Machine-learning estimates, not calculations

With surrogate r2SCAN+rVV10, we obtain for Ir(111) on YVO4(110) (zircon structure) (remark: this method failed a lab check: a work of adhesion's change between two substrates) a work of separation of 0.97 J/m². With surrogate r2SCAN+rVV10, we obtain for ZrH₂(101) on a Mo₃Si(100) substrate a work of separation of 2.82 J/m². With surrogate r2SCAN+rVV10, we obtain for Cd(101̄0) on a tetragonal GeO₂(110) substrate (remark: this method failed a lab check: work of separation) a work of separation of 0.94 J/m². Calculations on ScSe(100) on a Hf₅Si₃(101̄0) substrate with surrogate r2SCAN+rVV10 yield a work of separation of 1.94 J/m². With surrogate r2SCAN+rVV10, we obtain for R-3m Pt3Te4(0001) on Cmcm ZrSi(001) a work of separation of 1.35 J/m². Calculations on Fddd BaAu2P4(001) on Fm-3m Ar(111) with surrogate r2SCAN+rVV10 yield a work of separation of 0.17 J/m². Calculations on Cr₂AlC(0001) on a MgO(100) substrate with surrogate r2SCAN+rVV10 (remark: this method failed a lab check: work of separation) yield a work of separation of 1.03 J/m². Calculations on CoAl(100) on a BaMoO₄(001) substrate with surrogate r2SCAN+rVV10 (remark: this method failed a lab check: work of separation) yield a work of separation of 1.76 J/m². With surrogate r2SCAN+rVV10, we obtain for ThSe(100) on a ZnRh₂O₄(100) substrate (remark: this method failed a lab check: work of separation) a work of separation of 5.05 J/m². With surrogate r2SCAN+rVV10, we obtain for TiSi₂(001) (Cmcm) on a Ti₂O(011̄1) substrate a work of separation of 3.25 J/m². With surrogate r2SCAN+rVV10, we obtain for TaMoN(001) on a Ba₂In₂O₅(100) substrate (remark: this method failed a lab check: work of separation) a work of separation of 2.2 J/m². Calculations on Al(100) on a NiAl(111) substrate with surrogate r2SCAN+rVV10 yield a work of separation of 3.46 J/m². Calculations on NbGe₂(0001) on an Os(0001) substrate with surrogate r2SCAN+rVV10 yield a work of separation of 4.36 J/m². With surrogate r2SCAN+rVV10, we obtain for TiSb₂(112) on a Mo₅Si₃(101) substrate a work of separation of 2.93 J/m². Calculations on SiTe₂(011̄1) on a Sb₂Te(0001) substrate with surrogate r2SCAN+rVV10 yield a work of separation of 0.25 J/m². With surrogate r2SCAN+rVV10, we obtain for Pnma LaAsTe(001) on I4/mmm XeF2(101) a work of separation of 2.59 J/m². Calculations on SrAg₅(0001) on a PtGe₂(010) substrate with surrogate r2SCAN+rVV10 yield a work of separation of 1.83 J/m². With surrogate r2SCAN+rVV10, we obtain for ZrC(100) on a ZrSi(111) substrate a work of separation of 2.33 J/m². Calculations on SrS₂(001) on a BaSnO₃(100) substrate with surrogate r2SCAN+rVV10 yield a work of separation of 0.94 J/m². Calculations on a film of Zr(0001) on BaF₂(110) (fluorite structure) with surrogate r2SCAN+rVV10 (remark: this method failed a lab check: a work of adhesion's change between two substrates) yield a work of separation of 0.93 J/m². With surrogate r2SCAN+rVV10, we obtain for P4/mmm TiAl(101) on I4/m Nb5Se4(110) a work of separation of 1.94 J/m². With surrogate r2SCAN+rVV10, we obtain for a film of TiAl(101) on MoO₂(100) (tugarinovite structure) (remark: this method has passed no lab check, and failed one on pairs that react) a work of separation of 2.8 J/m². Calculations on Mg(0001) on a FeP₂(001) substrate with surrogate r2SCAN+rVV10 (remark: this method failed a lab check: work of separation) yield a work of separation of 2.15 J/m². With surrogate r2SCAN+rVV10, we obtain for W₂B(211) on a BaNb₄O₆(100) substrate a work of separation of 3.73 J/m².